These calculated values have been blurred a little, so none is exact

{"compound": "diamond cubic Si", "space_group": "Fd-3m", "system": "Zn on Si's site next to Zn on Si's site", "method": "approximate HSE06", "E_bind (energy released on pairing) for neutral defects [eV]": 1.4}
{"compound": "m-ZrO2", "system": "F_O-La_Zr", "method": "approximate HSE06", "remark": "at or just beyond a band edge in HSE06", "trap level Et − Ev (0/2−) [eV]": 4.6}
{"compound": "diamond-cubic Ge", "system": "Si_Ge-F_i", "method": "approximate HSE06", "E_bind (energy released on pairing) for (Si_Ge-F_i) (q = +1) formed from Si_Ge (q = 0) + F_i (q = +1) [eV]": 0.45}
{"compound": "2H-WS2", "system": "Vac_S-H_i", "method": "approximate HSE06", "E_bind (energy released on pairing) for EF at the VBM [eV]": 1.52}
{"compound": "baddeleyite-type HfO2", "system": "La_Hf-W_Hf", "method": "approximate HSE06", "remark": "the host may rearrange around La_Hf(+2)", "E_bind (energy released on pairing) for Fermi level at the host's own trapped hole's level [eV]": -0.44}
{"compound": "zircon-type ZrSiO4", "system": "La_Zr-N_O", "method": "approximate HSE06", "E_bind (energy released on pairing) for EF at midgap [eV]": -0.64}
{"compound": "anatase TiO2", "system": "Mg_Ti-Y_Ti", "method": "approximate HSE06", "E_bind (energy released on pairing) for (Mg_Ti-Y_Ti) (q = -1) formed from Mg_Ti (q = 0) + Y_Ti (q = -1) [eV]": 0.19}
{"compound": "GeO2", "space_group": "P42/mnm, no. 136", "system": "interstitial Ta diffusion, rutile, charge state +5", "method": "approximate r²SCAN", "remark": "r2SCAN's barrier changed by -0.85 eV from the smaller supercell to the larger, so it may not be converged in the cell's size; In r2SCAN a form with the displaced host atom further from the guest, or the host further rearranged, lies up to 0.8 eV below the lowest compact form", "3D migration barrier [eV]": 2.38}
{"compound": "β-Ga2O3", "space_group": "C2/m", "system": "Mg on Ga's site next to S on O's site", "method": "approximate HSE06", "E_bind (energy released on pairing) for (Mg_Ga-S_O) (q = -1) formed from Mg_Ga (q = -1) + S_O (q = 0) [eV]": -0.04}
{"compound": "zinc-blende ZnSe", "space_group": "F-43m", "system": "Li on Zn's site next to a vacancy of Zn", "method": "approximate HSE06", "remark": "Li_Zn–v_Zn can rearrange into a lower defect", "E_bind (energy released on pairing) for (Li_Zn-Vac_Zn) (q = -2) formed from Li_Zn (q = -1) + Vac_Zn (q = -1) [eV]": 0.44}
{"compound": "HfSiO4", "space_group": "I41/amd, no. 141", "system": "La_Hf", "method": "approximate HSE06", "trap level Et − Ev (+/0) [eV]": 0.15}
{"compound": "cuprite (Cu2O)", "system": "Cl_O-Cl_O", "method": "approximate HSE06", "remark": "the host may rearrange around Cl_O(-1)", "E_bind (energy released on pairing) for EF at the CBM [eV]": 0.71}
{"compound": "cubic Y2O3", "space_group": "Ia-3", "system": "Hf on Y's site next to interstitial H", "method": "approximate HSE06", "E_bind (energy released on pairing) for neutral defects [eV]": 3.5}
{"compound": "3C-SiC", "space_group": "F-43m", "system": "B on Si's site next to N on C's site", "method": "approximate HSE06", "E_bind (energy released on pairing) for (B_Si-N_C) (q = 0) formed from B_Si (q = -1) + N_C (q = +1) [eV]": 0.75}
{"compound": "C", "space_group": "Fd-3m", "system": "C vacancy", "method": "approximate HSE06", "trap depth Ec − Et (−/2−) [eV]": 0.48}
{"compound": "SrTiO3", "space_group": "I4/mcm", "system": "N migration by the interstitial mechanism, tetragonal, charge +3", "method": "approximate r²SCAN", "migration energy barrier Em parallel to the (0 0 1) plane [eV]": 0.43}
{"compound": "zincblende GaP", "space_group": "F-43m, no. 216", "system": "N_P-S_P", "method": "approximate HSE06", "E_bind (energy released on pairing) for neutral defects [eV]": 0.09}
{"compound": "ZnO", "space_group": "P63mc, no. 186", "system": "interstitial Ge diffusion, wurtzite, charge state +4", "method": "approximate r²SCAN", "remark": "In r2SCAN a form with the displaced host atom further from the guest, or the host further rearranged, lies up to 0.5 eV below the lowest compact form", "migration energy barrier Em parallel to the (0 0 1) plane [eV]": 1.91}
{"compound": "rutile SnO2", "space_group": "P42/mnm, no. 136", "system": "Sb_Sn-Vac_O", "method": "approximate HSE06", "E_bind (energy released on pairing) for EF at the VBM [eV]": -1.26}
{"compound": "Ir", "space_group": "Fm-3m, no. 225", "system": "interstitial He diffusion, fcc", "method": "approximate r²SCAN", "3D migration barrier [eV]": 0.32}
{"compound": "alpha-GaN", "system": "In_Ga-Mn_Ga", "method": "approximate HSE06", "trap level Et − Ev (+/0) [eV]": 0.71}
{"compound": "HfZrO4", "space_group": "Pc", "system": "Sc on Hf's site next to Y on Hf's site, an ordered alloy", "method": "approximate HSE06", "E_bind (energy released on pairing) for (Sc_Hf-Y_Hf) (q = 0) formed from Sc_Hf (q = 0) + Y_Hf (q = 0) [eV]": 0.5}
{"compound": "ZB GaAs", "system": "B_Ga-O_As", "method": "approximate HSE06", "E_bind (energy released on pairing) for neutral defects [eV]": 0.27}
{"compound": "ZnGaInO4", "space_group": "P2/m, no. 10", "system": "W_In-Vac_Zn, an ordered alloy", "method": "approximate HSE06", "remark": "W_In(+3) may not be converged", "E_bind (energy released on pairing) for (W_In-Vac_Zn) (q = +2) formed from W_In (q = +3) + Vac_Zn (q = -1) [eV]": 2.03}